Values estimated by a neural network for real and hypothetical materials (not simulated directly).

ML-r²SCAN run on K2Sr(SeO3)2 (R-3m) finished: in-plane (ab) hole effective mass = 8 m_0
ML-r2SCAN+rVV10 run on rhombohedral Cd3In2Se6 (cadmium indium selenide) (R3) finished: in-plane (ab) hole effective mass = 1.2 m_0
ML-r2SCAN+U run on trigonal BaNiMnO6 (barium nickel manganese oxide) (P312) finished: in-plane (ab) hole effective mass = 5 m_0
ML-r2SCAN+U run on tetragonal Sr2ZrWO6 (strontium zirconium tungsten oxide) (I4/mmm) finished: in-plane (ab) hole effective mass = 3 m_0
ML-r²SCAN run on trigonal KCaFeF6 (potassium calcium iron fluoride) (P-31c) finished: in-plane (ab) hole effective mass = 34 m_0
ML-r²SCAN run on trigonal Tl3MgPu2O9 (thallium magnesium plutonium oxide) (P-3m1) finished: in-plane (ab) hole effective mass = 2.7 m_0
ML-r2SCAN+rVV10 run on rhombohedral Ca3Bi2Se6 (calcium bismuth selenide) (R-3m) finished: in-plane (ab) hole effective mass = 0.5 m_0
ML-r2SCAN+rVV10 run on tetragonal GaSbO4 (I-4) finished: in-plane (ab) hole effective mass = 8 m_0
ML-r²SCAN run on rhombohedral AcTlSeS (R3m) finished: in-plane (ab) hole effective mass = 0.6 m_0
ML-r²SCAN run on La2HgHfO6 (R-3) finished: in-plane (ab) hole effective mass = 1.4 m_0
ML-r2SCAN+rVV10 run on Cs3Ge2Cl7 (I4/mmm) finished: in-plane (ab) hole effective mass = 0.12 m_0
ML-r2SCAN+U run on hexagonal CoZnGeTeO7 (P-6c2) finished: in-plane (ab) hole effective mass = 8 m_0
ML-r2SCAN+rVV10 run on tetragonal K2Cs2OCl2 (I4/mmm) finished: in-plane (ab) hole effective mass = 1.3 m_0
ML-r²SCAN run on tetragonal GdMg2MnH8 (gadolinium magnesium manganese hydride) (I-4m2) finished: in-plane (ab) hole effective mass = 2.6 m_0
ML-r²SCAN run on Sr3Hf2ZrO9 (P-3m1) finished: in-plane (ab) hole effective mass = 2.1 m_0
ML-r2SCAN+rVV10 run on tetragonal Mg4Te3Se (P-4m2) finished: in-plane (ab) hole effective mass = 0.9 m_0
ML-r2SCAN+U run on tetragonal Tl2NiF4 (thallium nickel fluoride) (I4/mmm) finished: in-plane (ab) hole effective mass = 1.8 m_0
ML-r²SCAN run on H2O2 (P42/mnm) finished: in-plane (ab) hole effective mass = 6 m_0
ML-r²SCAN run on rhombohedral RbYO2 (rubidium yttrium oxide) (R-3m) finished: in-plane (ab) hole effective mass = 2.0 m_0
ML-r²SCAN run on rhombohedral Zr2PbBa4PoO12 (R3) finished: in-plane (ab) hole effective mass = 1.3 m_0
ML-r2SCAN+U run on tetragonal CsSr2Mn2F11 (cesium strontium manganese fluoride) (I4/mmm) finished: in-plane (ab) hole effective mass = 12 m_0
ML-r2SCAN+U+rVV10 run on tetragonal AgFeI4 (silver iron iodide) (I-4) finished: in-plane (ab) hole effective mass = 2.1 m_0
ML-r2SCAN+rVV10 run on rhombohedral Cs2K5Cd3Cl13 (cesium potassium cadmium chloride) (R-3c) finished: in-plane (ab) hole effective mass = 7 m_0
ML-r²SCAN run on tetragonal AgZnNbTe4 (silver zinc niobium telluride) (I-4) finished: in-plane (ab) hole effective mass = 0.6 m_0
ML-r²SCAN run on tetragonal Ga2SbTe4 (P4/nnc) finished: in-plane (ab) hole effective mass = 0.5 m_0
ML-r²SCAN run on tetragonal CoF (cobalt fluoride) (I41/amd) finished: in-plane (ab) hole effective mass = 5 m_0
ML-r2SCAN+rVV10 run on tetragonal Cs2NaSn2Cl7 (cesium sodium tin chloride) (I4/mmm) finished: in-plane (ab) hole effective mass = 0.14 m_0
ML-r2SCAN+U run on rhombohedral Ni2MnTi3P6O24 (R3) finished: in-plane (ab) hole effective mass = 29 m_0
ML-r2SCAN+rVV10 run on tetragonal BaSnTe2 (barium tin telluride) (P4/mmm) finished: in-plane (ab) hole effective mass = 0.12 m_0
ML-r²SCAN run on tetragonal RbZnScF6 (rubidium zinc scandium fluoride) (P-42m) finished: in-plane (ab) hole effective mass = 4 m_0
ML-r2SCAN+U run on trigonal SrCrP2O8 (P-3) finished: in-plane (ab) hole effective mass = 4 m_0
ML-r²SCAN run on tetragonal Zn2YHoAs2O2 (P4mm) finished: in-plane (ab) hole effective mass = 0.28 m_0